Estimates for ideal, clean interfaces

crystal; method; remark; work of separation [J/m²]
hexagonal Cr2AlC(0001) on delafossite PtCoO2(0001); ML-predicted r²SCAN+rVV10; -; 7.55
fcc Au(111) on monoclinic HfO2(10-1); ML-predicted r²SCAN+rVV10; this method failed a lab check: work of separation; 0.89
tetragonal SnF4(001) on cubic ZnSe(110); ML-predicted r²SCAN+rVV10; -; 0.19
trigonal SrMg2Bi2(0001) on rhombohedral RbSmO2(0001); ML-predicted r²SCAN+rVV10; -; 0.23
C15 LuIr2(111) on rhombohedral Al2O3(01-12); ML-predicted r²SCAN+rVV10; this method failed a lab check: work of separation; 1.79
I41/a CaWO4(001) on I41/a CaMoO4(101); ML-predicted r²SCAN+rVV10; -; 0.75
zinc-blende BeTe(110) on orthorhombic InGaN2(010) [wurtzite (10-10)]; ML-predicted r²SCAN+rVV10; -; 1.95
cubic SrHg(110) on tetragonal Pb2ZrTiO6(100) [perovskite (110)]; ML-predicted r²SCAN+rVV10; this method failed a lab check: work of separation; 1.89
hexagonal Zn(0001) on monoclinic Pt6Si5(001); ML-predicted r²SCAN+rVV10; -; 2.44
Pb(001)/BaF2(110); ML-predicted r²SCAN+rVV10; this method failed a lab check: a work of adhesion's change between two substrates; 0.27
Fm-3m InTe(100) on Fm-3m RbF(100); ML-predicted r²SCAN+rVV10; this method failed a lab check: work of separation; 0.3
hexagonal YCu5(10-10) on cubic Fe(100); ML-predicted r²SCAN+rVV10; -; 2.94
Ibam SiSe2(110) on P4mm PbTiO3(100); ML-predicted r²SCAN+rVV10; -; 0.29
C15 NdPt2(110) on γ-Sr2GeSe4(100); ML-predicted r²SCAN+rVV10; this method failed a lab check: work of separation; 1.37
R-3 CrBr3(0001) on P-6m2 GaSe(0001); ML-predicted r²SCAN+rVV10; -; 0.26
fcc Rh(100) on hexagonal LiO(0001); ML-predicted r²SCAN+rVV10; this method failed a lab check: work of separation; 1.1
fcc Co(110) on tetragonal Nb3Si2(110); ML-predicted r²SCAN+rVV10; -; 5.13
orthorhombic Ru5Si3(100) on cubic NiAl(110); ML-predicted r²SCAN+rVV10; -; 3.81
β′-TaRu(111) on tetragonal Sr4P2O(101); ML-predicted r²SCAN+rVV10; this method failed a lab check: work of separation; 1.92
rhombohedral Ti8C5(01-12) on cubic LuMg(100); ML-predicted r²SCAN+rVV10; -; 2.25
hexagonal Ru(10-11) on trigonal SiTe2(01-11); ML-predicted r²SCAN+rVV10; -; 3.29
cubic ZrRu(100) on cubic ThN(100); ML-predicted r²SCAN+rVV10; -; 3.39
Pd(001)/TaN-ended ε-TaN-type TaN(0001); ML-predicted r²SCAN+rVV10; this method has passed no lab check, and failed one on pairs that react; 2.65
P63mc InN(10-10) on I4/mcm AgAuF4(100); ML-predicted r²SCAN+rVV10; -; 1.24
Cmce Ga(111) on I4/mmm Dy2O2Te(101); ML-predicted r²SCAN+rVV10; this method failed a lab check: work of separation; 1.06
Fd-3m Ti2C(111) on R-3 ScCl3(0001); ML-predicted r²SCAN+rVV10; this method failed a lab check: work of separation; 1.46
cubic YSe(100) on NiAs-type RhTe(10-10); ML-predicted r²SCAN+rVV10; -; 1.39
cubic Nb3Pt(110) on hexagonal Co(10-10); ML-predicted r²SCAN+rVV10; -; 4.35
P63/mmc RhTe(10-10) on Pm-3n V3Si(110); ML-predicted r²SCAN+rVV10; -; 3.76
P63mc PbI2(0001) on Fm-3m Rb2SnCl6(111); ML-predicted r²SCAN+rVV10; -; 0.18
tetragonal Hf3Ge(100) on cubic RbI(100); ML-predicted r²SCAN+rVV10; this method failed a lab check: work of separation; 0.63
trigonal IrGe4(0001) on hexagonal Zr(10-10); ML-predicted r²SCAN+rVV10; -; 4